Surrogate-model predictions

Within ML-predicted DFT-HSE06, the complex formed by La at the Zn position and Sb at the Zn position in wurtzite ZnO (P6_3mc, hexagonal) (remark: shallow levels aren't counted) is found to have a (2+/+) double donor level above the valence band of 2.37 eV.

Within ML-predicted DFT-HSE06, the complex formed by Li at the Sn position and interstitial Cu in cassiterite (SnO2) (remark: shallow levels aren't counted) is found to have a (+/0) donor level above the valence band of 0.76 eV.

The complex formed by interstitial Be and interstitial N in o-HfO2 (Pca2_1, orthorhombic) was studied in ML-estimated DFT-HSE06 (remark: shallow levels aren't counted), where its (5+/4+) transition level above the valence band equals 1.04 eV.

The complex formed by Sc at the Ge position and a vacant Si site in zinc-blende SiGe (F-43m, cubic) (ordered alloy structure) was studied in ML-predicted DFT-HSE06 (remark: shallow levels aren't counted), where its (−/2−) double acceptor level above the valence band equals 0.69 eV.

Within ML-predicted DFT-HSE06, Ag on Al's site next to F on O's site in θ-Al2O3 (C2/m) (remark: shallow levels aren't counted) is found to have a (+/0) donor level above the valence band of 0.7 eV.

Sn on Ga's site next to interstitial N in zinc-blende GaAs (F-43m) was studied in estimated DFT-HSE06 (remark: shallow levels aren't counted), where its (+/0) donor level above the valence band equals 0.26 eV.

Al on C's site next to Se on C's site in C (Fd-3m) was studied in surrogate DFT-HSE06 (remark: shallow levels aren't counted), where its (+/0) donor level above the valence band equals 3.99 eV.

The complex formed by F at the O position and interstitial Cu in sinoite (Si2N2O) was studied in surrogate DFT-HSE06 (remark: shallow levels aren't counted), where its (0/2−) transition level above the valence band equals 5.72 eV.